{"compound": "LaYOxNy glass (La:Y = 79:21, O:N = 95:5)", "method": "ML-r2SCAN+rVV10", "remark": "a learned potential made the glass", "E [GPa]": 79}